Calculated results with some random noise added

At the approximate HSE06 level, a Ge vacancy beside F on the O site in argutite (GeO2) (remark: F_O–v_Ge can rearrange into a lower defect; v_Ge can rearrange into a lower defect) shows an energy lowering upon pairing, F_O(+1) + v_Ge(-3) → F_O–v_Ge(-2) of 2.61 eV.

According to approximate HSE06, C on the O sublattice paired with a single O vacancy at nearest-neighbour distance in bixbyite In2O3 in Ia-3 has a binding energy (positive if they attract) (between neutral defects) of 1.39 eV.

At the approximate HSE06 level, the Al vacancy with Zr occupying one Al site as its nearest neighbour in wurtzite AlN in P63mc (remark: v_Al can rearrange into a lower defect) shows a binding energy for Zr_Al(+1) + v_Al(-1) → Zr_Al–v_Al(0) of 1.35 eV.

According to approximate HSE06, vanadium at the silicon position next to a silicon vacancy in 4H-silicon carbide (remark: vanadium_Si–v_Si(+1) can rearrange into a lower defect; vanadium_Si–v_Si can rearrange into a lower defect; v_Si can rearrange into a lower defect) has an Eb (vanadium_{Si} (q = +1) + V_{Si} (q = 0) -> (vanadium_{Si}–V_{Si}) (q = +1), isolated defects minus complex) of 0.06 eV.

According to approximate HSE06, Mg on Si's site next to Sn on Si's site in α-quartz SiO2 in P3221 (remark: the host may rearrange around Mg_Si–Sn_Si(0); the host may rearrange around Mg_Si(0)) has a E_B (neutral) of 1.97 eV.

At the approximate HSE06 level, the nearest-neighbour configuration of Zr at a site normally held by Hf and Ti on the Hf sublattice in monoclinic HfO2 in P21/c shows a binding energy (attraction positive) for Ti_Hf(-2) + Zr_Hf(0) → Ti_Hf–Zr_Hf(-2) of 0.5 eV.

At the approximate HSE06 level, F on the O site paired with a Ga_Hf substitution in HfZrO4 in Pc (an ordered alloy) shows a fixed-charge binding energy for F_O(+1) + Ga_Hf(-1) → F_O–Ga_Hf(0) of 0.89 eV.

At the approximate HSE06 level, Ge on the Ga sublattice and a single Zn atom replacing Ga side by side in β-Ga2O3 shows a binding energy when E_F lies at the host's own trapped hole's level of -0.21 eV.

At the approximate HSE06 level, substitutional Au on the Si site adjacent to a single O interstitial in diamond cubic Si in Fd-3m shows an energy gain upon Au_Si(+1) + O_i(0) → Au_Si–O_i(+1) of 0.87 eV.

At the approximate HSE06 level, W occupying one In site paired with the In monovacancy at nearest-neighbour distance in crystalline InGaZnO4, with Ga and Zn ordered in rows shows a binding energy (positive if they attract) (W_In(+2) + v_In(-3) → W_In–v_In(-1)) of 2.7 eV.

According to approximate HSE06, Zn on the Ga sublattice directly beside the F_i defect in wurtzite GaN (remark: Zn_Ga–F_i can rearrange into a lower defect; F_i can rearrange into a lower defect) has a fixed-charge binding energy for Zn_Ga(-1) + F_i(0) → Zn_Ga–F_i(-1) of 0.07 eV.

At the approximate HSE06 level, Ti on the Zr sublattice and a single N atom replacing O side by side in monoclinic ZrO2 in P21/c (remark: N_O–Ti_Zr(+7) may not be converged; the host may rearrange around Ti_Zr(+2)) shows a complex binding energy for total charge +7 of 1.37 eV.

According to approximate HSE06, a single Ca atom replacing Al in the first coordination shell of Zr at a site normally held by Al in α-Al2O3 has a binding energy of the pair in charge state 0 of 0.8 eV.

According to approximate HSE06, a nearest-neighbor pair of a V_N vacancy and O on the N site in β-Si3N4 in P63/m (remark: the host may rearrange around O_N–v_N(-4); O_N–v_N(-4) may not be converged; the host may rearrange around O_N(-3); some electrons of O_N(-3) may be the host's own) has a complex binding energy with E_F at the conduction band's bottom of 0.17 eV.